# Predictions of a model fitted to DFT for materials that may not exist

[ML-DFT-r2SCAN] Ti3SiGe3 [C2/m, #12]: bulk modulus = 131 GPa
[ML-DFT-r2SCAN] ZnCoLa4 [C2, #5]: bulk modulus = 35 GPa
[ML-r2SCAN+U] Ta2ZrO7 [C2/m, #12]: bulk modulus = 177 GPa
[ML-DFT-r2SCAN] BaPd2Ge [Pmmn]: bulk modulus = 62 GPa
[ML-DFT-r2SCAN] Ti2HfN3 [I4/mmm, #139]: bulk modulus = 282 GPa
[ML-DFT-r2SCAN] ZrScPd [P63/mmc]: bulk modulus = 108 GPa
[ML-DFT-r2SCAN] Y4RhSe3 [Cmmm]: bulk modulus = 73 GPa
[ML-DFT-r2SCAN] Pd9Nb11Se4 [C2/m, #12]: bulk modulus = 89 GPa
[ML-r2SCAN+rVV10] BiPd2Sn [Pmmn, #59]: bulk modulus = 113 GPa
[ML-DFT-r2SCAN] Ti2ZrPuN4 [P2/m, #10]: bulk modulus = 236 GPa
[ML-r2SCAN+U] Au5Bi2Fe3F30 [C2/m, #12]: bulk modulus = 39 GPa
[ML-DFT-r2SCAN] Ru5TaY2Si2 [P4/mbm, #127]: bulk modulus = 198 GPa